Estimates, from a fitted model

For each compound: ML-estimated static dielectric constant; ML-estimated thermal conductivity [W/(m K)]; ML-estimated polycrystalline bulk modulus [GPa]
NdFeS3 is 22.4 1.55 79
RbTaSiO5 is 21.9 2.01 94
Br11H12Ru3S6Zn is 5.8 1.32 14.6
NiTeWO6 is 14.6 2.09 75
Ba4YCo3O10 is 17.4 1.80 106
yttrium(III) selenide is 14.2 2.59 55
holmium(III) selenide is 15.3 1.98 60
lead chloride iodide is 32.1 0.500 24.9
Sc3MgF11 is 6.8 5.2 76
Bi0.9B0.1Y3O6 is 20.5 1.85 126
Sr2NdNbO6 is 30.7 1.82 131
Tb2Re3SeO8 is 17.2 2.67 159
Nd2Zr2O5Se2 (space group I4/mmm) is 22.7 2.96 114
GeAs2O7 is 8.0 8.7 78
As0.5N0.5I3 is 7.4 0.73 8.9
Li2.88Na0.12TaB0.076O4.115 is 15.6 1.94 93
K2ZnC4O8 (space group Pnma, #62) is 6.0 2.01 45.6
CsEr(MoO4)2 is 9.0 2.21 40.3
Ba3SmCrIn2O9 is 18.8 1.89 131
Ca2CCl2O3 is 8.1 2.26 40.9
Ba9Lu8Ta2H6O23 is 17.8 1.66 101
Mg6Si5Ge2 is 23.3 9.7 58
La2CoAlO6 is 20.6 4.74 182
Ba0.96Sr0.04ZrGe3O9 is 9.7 2.20 98